Learned estimates of DFT results.

ML-r2SCAN+SOC predicts that Gd2GaAlO6 (P21/c) has a valence-band spin splitting of 0.00 meV.